ML-r2SCAN+rVV10 gives Ca5SnTe6 (C2/m, #12) an isochoric specific heat at 298 K of 0.265 J/(g K).